crystal, symmetry, method, remark, result
tetragonal Nb₅Si₃(101) on rhombohedral Ba₃V₂O₈(0001), -, ML-r²SCAN+rVV10, this method failed a lab check, work of separation 1.18 J/m²
BaTmNiAs₃Pd₆, Pmm2, ML-r²SCAN, -, energy of formation -0.72 eV per atom
tetragonal CuAlSe₂(101) with a hexagonal LiO(0001) overlayer, -, ML-r²SCAN+rVV10 with HSE06 band edges, -, valence offset (film less substrate) 0.22 eV
Ru(0001)/CaO(001), -, ML-r²SCAN+rVV10, this method failed a lab check, work of separation 0.99 J/m²
CoNiB₂(122) surface, Amm2, ML-RPBE, -, adsorption energy of CO by RPBE -1.21 eV
terbium hydroxide, P6₃/m, ML-r²SCAN, -, energy of formation -2.12 eV per atom
TiAl(101)/Sc₂Si₂O₇(111), -, ML-r²SCAN+rVV10, this method failed a lab check, work of separation 1.42 J/m²
Cu₇CdGa₈Te₁₆(101) surface, I4̄, ML-r²SCAN, -, surface energy 0.36 J/m²